ZnFe₇Cu₃Au₂₁ (C2/m) / ML-DFT (r2SCAN) / hydrostatic bulk modulus: 148 GPa